Machine-learning estimates, not calculations

orthorhombic Ru2Si (100)/orthorhombic K2Se3 (010) junction
functional: estimated r²SCAN+rVV10
remark: this method failed a lab check: work of separation
work of separation: 2.84 J/m²

TaN (10-10) [P-6m2]/cubic Ca (100) junction
functional: estimated r²SCAN+rVV10
work of separation: 2.11 J/m²

hexagonal PtSn (10-10)/orthorhombic InOF (100) junction
functional: estimated r²SCAN+rVV10
remark: this method failed a lab check: work of separation
work of separation: 1.28 J/m²

rhombohedral ZrCl2 (0001)/cubic KMgF3 (100) junction
functional: estimated r²SCAN+rVV10
work of separation: 0.22 J/m²